Compound & Theory & Remark & Formation energy per atom [eV per atom] \\
\hline
a-Mg0.45Si0.43Ti0.12O1.55 & ML-r²SCAN & a learned potential made the glass & -2.97 \\
a-ScSiAlOxNy (Sc:Si:Al = 51:35:14, O:N = 91:9) & ML-r²SCAN & a learned potential made the glass & -3.14 \\
a-Si0.12As0.33Sb0.15Te0.4 & ML-r2SCAN+D3 & a learned potential made the glass & 0.06 \\
a-SiMgOxNy (Si:Mg = 77:23, O:N = 87:13) & ML-r²SCAN & a learned potential made the glass & -2.63 \\
a-YSiOxNy (Y:Si = 65:35, O:N = 68:32) & ML-r²SCAN & a learned potential made the glass & -2.84 \\
a-Mg0.65Al0.29Ta0.06O1.235 & ML-r²SCAN & a learned potential made the glass & -2.92 \\
a-SiSrOxNy (Si:Sr = 95:5, O:N = 90:10) & ML-r²SCAN & a learned potential made the glass & -2.70 \\
amorphous Sb9Ga8Te51Se32 & ML-r2SCAN+D3 & a learned potential made the glass & -0.08 \\
a-SiAlYOxNy (Si:Al:Y = 67:20:13, O:N = 80:20) & ML-r²SCAN & a learned potential made the glass & -2.63 \\
a-SiSrOxNy (Si:Sr = 83:17, O:N = 60:40) & ML-r²SCAN & a learned potential made the glass & -2.18 \\
a-Ga0.2Ge0.15As0.08Te0.31S0.26 & ML-r2SCAN+D3 & a learned potential made the glass & -0.26 \\
a-SiYOxNy (Si:Y = 78:22, O:N = 71:29) & ML-r²SCAN & a learned potential made the glass & -2.49 \\
a-Te0.74Se0.26 & ML-r2SCAN+D3 & a learned potential made the glass & 0.11 \\
a-Si0.2As0.11Sb0.16Se0.53 & ML-r2SCAN+D3 & a learned potential made the glass & -0.24 \\
a-As0.55Sb0.14Te0.26Se0.05 & ML-r2SCAN+D3 & a learned potential made the glass & 0.09 \\
amorphous Ta50Al32Si18 oxide & ML-r²SCAN & a learned potential made the glass & -2.98 \\